Calculated results with some random noise added

HfZrO4 [Pc], Al on Zr's site next to W on Hf's site, an ordered alloy by approximate DFT-HSE06 -> complex binding energy for (Al_Zr-W_Hf)⁻³ formed from Al_Zr⁻¹ + W_Hf⁻² (isolated defects minus complex) 0 eV
Si, H-Se pair (H_i–Se_Si) by approximate DFT-HSE06 -> complex binding energy for (Se_Si-H_i)⁰ formed from Se_Si⁺¹ + H_i⁻¹ (isolated defects minus complex) 1.98 eV
4H-SiC, O-Ti pair (O_i–Ti_Si) by approximate DFT-HSE06 -> complex binding energy for (Ti_Si-O_i)⁺¹ formed from Ti_Si⁰ + O_i⁺¹ (isolated defects minus complex) 0.31 eV
GaN, N-Si pair (N_i–Si_Ga) by approximate DFT-HSE06 -> complex binding energy for neutral defects (isolated defects minus complex) 2.27 eV
alpha-Al2O3 [R-3c], Hf-C pair (Hf_Al–C_O) by approximate DFT-HSE06 -> complex binding energy for (C_O-Hf_Al)⁺¹ formed from C_O⁰ + Hf_Al⁺¹ (isolated defects minus complex) 0.81 eV
Ge, Si-Bi pair (Si_Ge–Bi_Ge) by approximate DFT-HSE06 -> complex binding energy for (Bi_Ge-Si_Ge)⁺¹ formed from Bi_Ge⁺¹ + Si_Ge⁰ (isolated defects minus complex) -0.12 eV
HfSiO4 [I41/amd], interstitial H next to interstitial H by approximate DFT-HSE06 -> complex binding energy for (H_i-H_i)⁻² formed from H_i⁻¹ + H_i⁻¹ (isolated defects minus complex) -0.36 eV
InGaZnO4 [P2/m], vacancy-Mg pair (V_Ga–Mg_Zn), chemically ordered alloy by approximate DFT-HSE06 (remark: v_Ga can rearrange into a lower defect) -> complex binding energy for (Mg_Zn-V_Ga)⁻³ formed from Mg_Zn⁰ + V_Ga⁻³ (isolated defects minus complex) -0.42 eV
alpha-quartz SiO2 [P3221], Mg on Si's site next to P on Si's site by approximate DFT-HSE06 -> complex binding energy for (Mg_Si-P_Si)⁰ formed from Mg_Si⁻¹ + P_Si⁺¹ (isolated defects minus complex) 1.53 eV
monoclinic HfO2 [P21/c], Ca on Hf's site next to Sr on Hf's site by approximate DFT-HSE06 (remark: the host may rearrange around Ca_Hf–Sr_Hf(0); the host may rearrange around Ca_Hf(0); the host may rearrange around Sr_Hf(0)) -> complex binding energy for neutral defects (isolated defects minus complex) 1.14 eV
beta-Ga2O3 [C2/m], F on O's site next to Sn on Ga's site by approximate DFT-HSE06 -> complex binding energy for EF at midgap (isolated defects minus complex) -0.36 eV
hexagonal La2O3, Y-Al pair (Y_La–Al_La) by approximate DFT-HSE06 -> complex binding energy for (Al_La-Y_La)⁰ formed from Al_La⁰ + Y_La⁰ (isolated defects minus complex) 0.32 eV